Properties predicted by machine learning (not first-principles results).

monoclinic Ta2Se3(10-1) on orthorhombic AlInN2(010) [wurtzite (10-10)] by ML-r²SCAN+rVV10 with HSE06 band edges (remark: this method failed a lab check) => electron barrier height 0.89 eV
tetragonal WSi2(001) on orthorhombic Sr2GeSe4(010) by ML-r²SCAN+rVV10 with HSE06 band edges (remark: this method failed a lab check) => electron barrier height 0.87 eV
cubic HfN(100) on cubic RuSi(110) by ML-r²SCAN+rVV10 with HSE06 band edges (remark: this method failed a lab check) => electron barrier height 0.55 eV
orthorhombic HfSi(210) on tetragonal HfGeO4(001) by ML-r²SCAN+rVV10 with HSE06 band edges (remark: this method failed a lab check) => electron barrier height 1.58 eV
hexagonal LiPd(10-10) on tetragonal PrOBr(001) by ML-r²SCAN+rVV10 with HSE06 band edges (remark: this method failed a lab check; 4f levels left out) => electron barrier height 1.58 eV
cubic Rh2P(100) on cubic Rb2PtCl6(111), lattice match 3 by ML-r²SCAN+rVV10 with HSE06 band edges (remark: this method failed a lab check) => electron barrier height 0.46 eV
hexagonal Lu(0001) on orthorhombic CaSnO3(100) by ML-r²SCAN+rVV10 with HSE06 band edges (remark: this method failed a lab check) => electron barrier height -0.22 eV
cubic Ca(111) on tetragonal BaCu2O2(112) by ML-r²SCAN+rVV10 with HSE06 band edges (remark: this method failed a lab check) => electron barrier height 0.21 eV
hexagonal Ti(0001) on monoclinic NdCuS2(110) by ML-r²SCAN+rVV10 with HSE06 band edges (remark: this method failed a lab check; 4f levels left out) => electron barrier height 0.38 eV
cubic Ag(111) on tetragonal AgGaSe2(101) by ML-r²SCAN+rVV10 with HSE06 band edges (remark: this method failed a lab check) => electron barrier height 0.39 eV
rhombohedral PtCoO2(0001) on orthorhombic YAlO3(100) by ML-r²SCAN+rVV10 with HSE06 band edges (remark: this method failed a lab check) => electron barrier height 3.98 eV
monoclinic Ni3Sn4(100) on trigonal Ba3MgNb2O9(01-11) by ML-r²SCAN+rVV10 with HSE06 band edges (remark: this method failed a lab check) => electron barrier height 0.72 eV
I4/mcm Ta2Si(101) on P42/mnm ZnSb2O6(101) by ML-r²SCAN+rVV10 with HSE06 band edges (remark: this method failed a lab check) => electron barrier height -0.43 eV
tetragonal NbRu(111) on trigonal BiPO4(10-10) by ML-r²SCAN+rVV10 with HSE06 band edges (remark: this method failed a lab check) => electron barrier height 1.78 eV
rhombohedral B13C2(01-12) on rhombohedral Ga2O3(0001) by ML-r²SCAN+rVV10 with HSE06 band edges (remark: this method failed a lab check) => electron barrier height 0.56 eV
hexagonal NdGa2(0001) on monoclinic Ag2SiS3(001) by ML-r²SCAN+rVV10 with HSE06 band edges (remark: this method failed a lab check; 4f levels left out) => electron barrier height 0.37 eV
hexagonal Nb4AlC3(0001) on cubic GaN(110) by ML-r²SCAN+rVV10 with HSE06 band edges (remark: this method failed a lab check) => electron barrier height 0.62 eV
hexagonal BaAg5(11-21) on orthorhombic AlGaN2(010) [wurtzite (10-10)] by ML-r²SCAN+rVV10 with HSE06 band edges (remark: this method failed a lab check) => electron barrier height 2.26 eV
hexagonal Re(0001) on orthorhombic CaCl2(110) by ML-r²SCAN+rVV10 with HSE06 band edges (remark: this method failed a lab check) => electron barrier height 2.82 eV
orthorhombic NiGe(101) on rhombohedral NdAlO3(01-12) by ML-r²SCAN+rVV10 with HSE06 band edges (remark: this method failed a lab check; 4f levels left out) => electron barrier height 2.75 eV
tetragonal Y2BiO2(103) on orthorhombic SrSi6N8(010) by ML-r²SCAN+rVV10 with HSE06 band edges (remark: this method failed a lab check) => electron barrier height 2.37 eV
Pm-3m Cu3Au(111) on P63mc AlN(10-10) by ML-r²SCAN+rVV10 with HSE06 band edges (remark: this method failed a lab check) => electron barrier height 3.14 eV
P21/m Nb2Se3(10-1) on F-43m SiGe(110) by ML-r²SCAN+rVV10 with HSE06 band edges (remark: this method failed a lab check) => electron barrier height 0.78 eV
hexagonal LaCu2(0001) on rhombohedral IrF3(10-11) by ML-r²SCAN+rVV10 with HSE06 band edges (remark: this method failed a lab check) => electron barrier height 1.66 eV
orthorhombic PdSi(111) on SiO2(110) [I-42d] by ML-r²SCAN+rVV10 with HSE06 band edges (remark: this method failed a lab check) => electron barrier height 3.48 eV
tetragonal CuAl2(110) on monoclinic AlNbO4(001) by ML-r²SCAN+rVV10 with HSE06 band edges (remark: this method failed a lab check) => electron barrier height 0.38 eV
hexagonal C(0001) on cubic Be2C(111) by ML-r²SCAN+rVV10 with HSE06 band edges (remark: this method failed a lab check) => electron barrier height 1.74 eV
P63/mmc Co(0001) on Fm-3m BaS(100) by ML-r²SCAN+rVV10 with HSE06 band edges (remark: this method failed a lab check) => electron barrier height 0.43 eV
cubic HoHg(100) on orthorhombic RbO(011) by ML-r²SCAN+rVV10 with HSE06 band edges (remark: this method failed a lab check; 4f levels left out) => electron barrier height 2.39 eV
hexagonal Ti2AlC(0001) on monoclinic Ba3As14(001) by ML-r²SCAN+rVV10 with HSE06 band edges (remark: this method failed a lab check) => electron barrier height 0.96 eV
tetragonal MnPt(110) on cubic MgAl2O4(111) by ML-r²SCAN+rVV10 with HSE06 band edges (remark: this method failed a lab check) => electron barrier height 3.15 eV
TaN(10-10) [P-6m2] on orthorhombic BeSiN2(010) by ML-r²SCAN+rVV10 with HSE06 band edges (remark: this method failed a lab check) => electron barrier height 3.99 eV